Estimated by a model fitted to DFT

Within ML-r2SCAN+rVV10, Cmcm CrB(010) on I-42m Cu2CdSiTe4(001) (remark: this method failed a lab check: work of separation) is found to have a W_sep of 2.24 J m-2.
Within ML-r2SCAN+rVV10, PbF₂(110) (Fm-3m) covered by CaCl₂(110) (Pnnm) is found to have a W_sep of 0.52 J m-2.
CoGa(111) (Pm-3m) covered by Cu(100) (Fm-3m) was studied in ML-r2SCAN+rVV10, where its W_sep equals 3.34 J m-2.
P42/mnm GeO2(110) on Ima2 Ba2In2O5(100) was studied in ML-r2SCAN+rVV10, where its W_sep equals 2.19 J m-2.
Within ML-r2SCAN+rVV10, the MgWO₄(−111) (wolframite type)/Sb(0001) interface (remark: this method failed a lab check: a work of adhesion's change between two substrates) is found to have a W_sep of 0.29 J m-2.
MoO₃(100) (Pnma) covered by SrTe(100) (Fm-3m) was studied in ML-r2SCAN+rVV10, where its W_sep equals 0.48 J m-2.
C2/m BiS2(110) on R3m InGaZnO4(11-20) was studied in ML-r2SCAN+rVV10, where its W_sep equals 0.81 J m-2.
CoGa₃(100) (P4₂/mnm) covered by Cr(110) (Im-3m) was studied in ML-r2SCAN+rVV10, where its W_sep equals 3.14 J m-2.
NdGaO₃(110) (Pnma) covered by NbB₂(11-20) (P6/mmm) was studied in ML-r2SCAN+rVV10 (remark: this method failed a lab check: work of separation), where its W_sep equals 1.83 J m-2.
Within ML-r2SCAN+rVV10, Fm-3m ZrC(100) on I41/a CaWO4(001) (remark: this method failed a lab check: work of separation) is found to have a W_sep of 0.72 J m-2.
Nb₃Sn(111) (Pm-3n) covered by VTc(111) (Pm-3m) was studied in ML-r2SCAN+rVV10, where its W_sep equals 5.59 J m-2.
the ScB₂(10−11) (aluminium diboride type)/Pd(001) interface was studied in ML-r2SCAN+rVV10 (remark: this method has passed no lab check, and failed one on pairs that react), where its W_sep equals 3.93 J m-2.
Within ML-r2SCAN+rVV10, SrSb₂O₆(11-20) (P-31m) covered by Nb₅N₆(0001) (P6₃/mcm) (remark: this method failed a lab check: work of separation) is found to have a W_sep of 3.12 J m-2.
Within ML-r2SCAN+rVV10, BiGaO₃(001) (Pcca) covered by CoF₂(100) (P4₂/mnm) is found to have a W_sep of 0.83 J m-2.
Within ML-r2SCAN+rVV10, NaHoS₂(0001) (R-3m) covered by PtSn₂(111) (Fm-3m) (remark: this method failed a lab check: work of separation) is found to have a W_sep of 0.45 J m-2.
Within ML-r2SCAN+rVV10, CuGaSe₂(110) (I-42d) covered by ZrGe₂(021) (Cmcm) (remark: this method failed a lab check: work of separation) is found to have a W_sep of 0.98 J m-2.
I4/mmm In(101) on P63/mmc Ti2GaN(0001) was studied in ML-r2SCAN+rVV10, where its W_sep equals 3.12 J m-2.
Within ML-r2SCAN+rVV10, CaTiO₃(100) (Pnma) covered by AuZn(110) (Pm-3m) (remark: this method failed a lab check: work of separation) is found to have a W_sep of 1.06 J m-2.
Within ML-r2SCAN+rVV10, BaNbO₃(100) (Pm-3m) covered by ScGe₂(010) (Cmcm) is found to have a W_sep of 1.88 J m-2.
BaSi₂O₅(100) (Pnma) covered by NiSi₂(111) (Fm-3m) was studied in ML-r2SCAN+rVV10 (remark: this method failed a lab check: work of separation), where its W_sep equals 0.29 J m-2.
the Nb₂O₅(110) (B-type pentoxide type)/Ti(0001) interface was studied in ML-r2SCAN+rVV10 (remark: this method failed a lab check: a work of adhesion's change between two substrates), where its W_sep equals 3.85 J m-2.
LaMg(110) (Pm-3m) covered by TiB(001) (Pnma) was studied in ML-r2SCAN+rVV10, where its W_sep equals 2.68 J m-2.
R-3m TlSbTe2(0001) on I-42d AgGaTe2(101) was studied in ML-r2SCAN+rVV10, where its W_sep equals 0.36 J m-2.
Within ML-r2SCAN+rVV10, GaP(110) (F-43m) covered by HfS₂(0001) (P-3m1) is found to have a W_sep of 0.23 J m-2.
Within ML-r2SCAN+rVV10, GaAsO₄(01-12) (P3₁21) covered by NiSi₃P₄(102) (I-42m) is found to have a W_sep of 1.34 J m-2.
Within ML-r2SCAN+rVV10, Ni₃Si(110) (Pm-3m) covered by Ir(100) (Fm-3m) is found to have a W_sep of 4.99 J m-2.
Within ML-r2SCAN+rVV10, ZnAl₂S₄(100) (Fd-3m) covered by BaS(100) (Fm-3m) is found to have a W_sep of 0.44 J m-2.
Within ML-r2SCAN+rVV10, RuP₂(010) (Pnnm) covered by Mo₃Ge(100) (Pm-3n) (remark: this method failed a lab check: work of separation) is found to have a W_sep of 3.41 J m-2.
the YB₆(111) (calcium hexaboride type)/Pb(111) interface was studied in ML-r2SCAN+rVV10 (remark: this method has passed no lab check, and failed one on pairs that react), where its W_sep equals 0.73 J m-2.
Within ML-r2SCAN+rVV10, MoSe₂(0001) (P6₃/mmc) covered by InSe(0001) (P6₃/mmc) is found to have a W_sep of 0.27 J m-2.
Within ML-r2SCAN+rVV10, ZrNi₃(0001) (P6₃/mmc) covered by Lu(10-10) (P6₃/mmc) is found to have a W_sep of 3.66 J m-2.
Within ML-r2SCAN+rVV10, the Ta-ended TaN(0001) (ε-TaN structure)/Ce(111) interface (remark: this method has passed no lab check, and failed one on pairs that react) is found to have a W_sep of 3.99 J m-2.